ML-r2SCAN+rVV10 gives the orthorhombic VB (010)/tetragonal TiAl (110) interface (remark: this method failed a lab check) a work of separation of 4.5 J/m².
ML-r2SCAN+rVV10 gives C2/m SrBi2O4(100) on R-3 MgTiO3(0001) (remark: this method failed a lab check) a work of separation of 0.8 J/m².
ML-r2SCAN+rVV10 gives the orthorhombic HfTe₅ (010)/tetragonal Ti₄O₅ (101) interface (remark: this method failed a lab check) a work of separation of 2.0 J/m².
ML-r2SCAN+rVV10 predicts that I4/mmm BaO2(001) on Pnma CsPbBr3(010) (remark: this method failed a lab check) has a work of separation of 0.4 J/m².
ML-r2SCAN+rVV10 gives Fm-3m Ni(111) on Pnma PbBr2(001) (remark: this method failed a lab check) a work of separation of 0.9 J/m².
ML-r2SCAN+rVV10 gives the hexagonal WS₂ (0001)/trigonal HfTe₂ (0001) interface (remark: this method failed a lab check) a work of separation of 0.3 J/m².
ML-r2SCAN+rVV10 gives the cubic Ca (100)/hexagonal WSe₂ (0001) interface (remark: this method failed a lab check) a work of separation of 0.8 J/m².
ML-r2SCAN+rVV10 predicts that P4/mmm FePd(001) on Pmc21 InGaN2(010) [wurtzite (10-10)] (remark: this method failed a lab check) has a work of separation of 3.0 J/m².
ML-r2SCAN+rVV10 gives the face-centered cubic Pt (111)/cubic Mo₃Si (111) interface (remark: this method failed a lab check) a work of separation of 5.3 J/m².
ML-r2SCAN+rVV10 predicts that the monoclinic Nb₂O₅ (100)/tetragonal PdS (001) interface (remark: this method failed a lab check) has a work of separation of 0.7 J/m².
ML-r2SCAN+rVV10 gives the tetragonal HfSiS (001)/α-Al (111) interface (remark: this method failed a lab check) a work of separation of 0.6 J/m².
ML-r2SCAN+rVV10 predicts that the SiO₂ (100) [I4̄2d]/cubic SrN₂O₆ (111) interface (remark: this method failed a lab check) has a work of separation of 1.4 J/m².
ML-r2SCAN+rVV10 predicts that the rhombohedral RbTbS₂ (101̄4)/cubic antiperovskite Ca₃PN (100) interface, coincidence cell 3 (remark: this method failed a lab check) has a work of separation of 0.9 J/m².
ML-r2SCAN+rVV10 predicts that the body-centered cubic K (110)/cubic CaS (100) interface (remark: this method failed a lab check) has a work of separation of 0.2 J/m².
ML-r2SCAN+rVV10 predicts that the rhombohedral Al₂O₃ (011̄2)/tetragonal LaOF (101) interface (remark: this method failed a lab check) has a work of separation of 1.5 J/m².
ML-r2SCAN+rVV10 gives the rhombohedral LiCoO₂ (0001)/TiO₂ (100) [P4₂/mnm] interface (remark: this method failed a lab check) a work of separation of 0.8 J/m².
ML-r2SCAN+rVV10 gives the hexagonal BeO (101̄0)/fcc Cu (110) interface, coincidence cell 4 (remark: this method failed a lab check) a work of separation of 1.1 J/m².
ML-r2SCAN+rVV10 predicts that the orthorhombic Pt₃Ge₂ (001)/tetragonal PbTiO₃ (100) interface (remark: this method failed a lab check) has a work of separation of 1.0 J/m².
ML-r2SCAN+rVV10 gives the orthorhombic MoGe₂ (001)/hexagonal Tc (101̄0) interface (remark: this method failed a lab check) a work of separation of 4.3 J/m².
ML-r2SCAN+rVV10 gives the monoclinic ScAl₃N₄ (010) [wurtzite (11-20)]/tetragonal NbP (103) interface (remark: this method failed a lab check) a work of separation of 1.6 J/m².
ML-r2SCAN+rVV10 predicts that the rhombohedral Ca₂PI (101̄4)/cubic LaN (100) interface (remark: this method failed a lab check) has a work of separation of 0.8 J/m².
ML-r2SCAN+rVV10 predicts that the orthorhombic V₃B₄ (112)/hexagonal SrCuAs (101̄0) interface, coincidence cell 3 (remark: this method failed a lab check) has a work of separation of 1.7 J/m².
ML-r2SCAN+rVV10 predicts that the rhombohedral SrCN₂ (011̄2)/orthorhombic OsAs₂ (001) interface (remark: this method failed a lab check) has a work of separation of 0.9 J/m².
ML-r2SCAN+rVV10 gives the body-centered cubic Li (110)/tetragonal TiGa₃ (112) interface, coincidence cell 2 (remark: this method failed a lab check) a work of separation of 1.7 J/m².
ML-r2SCAN+rVV10 predicts that the cubic YPt₃ (100)/cubic MgSe₂ (100) interface (remark: this method failed a lab check) has a work of separation of 2.2 J/m².
ML-r2SCAN+rVV10 predicts that P41212 SiO2(001) on P-1 HfZrO4(001) [baddeleyite (001)] (remark: this method failed a lab check) has a work of separation of 3.1 J/m².
ML-r2SCAN+rVV10 predicts that the TaN (101̄0) [P6̄m2]/cubic GaSb (100) interface, coincidence cell 2 (remark: this method failed a lab check) has a work of separation of 0.8 J/m².
ML-r2SCAN+rVV10 predicts that the cubic GaAs (110)/rhombohedral Ba₃As₂O₈ (011̄2) interface (remark: this method failed a lab check) has a work of separation of 0.7 J/m².
ML-r2SCAN+rVV10 gives the orthorhombic Ta₅B₆ (010)/tetragonal CuAl₂ (110) interface (remark: this method failed a lab check) a work of separation of 4.0 J/m².
ML-r2SCAN+rVV10 gives the wurtzite-stannite Cu₂CdSiS₄ (110)/tetragonal PdS (001) interface, coincidence cell 3 (remark: this method failed a lab check) a work of separation of 0.7 J/m².
ML-r2SCAN+rVV10 predicts that Pm-3m AuZn(111) on P4/nmm HfSiS(001) (remark: this method failed a lab check) has a work of separation of 0.8 J/m².
ML-r2SCAN+rVV10 gives the hexagonal SrAg₅ (112̄1)/rhombohedral LaAlO₃ (112̄0) interface (remark: this method failed a lab check) a work of separation of 1.0 J/m².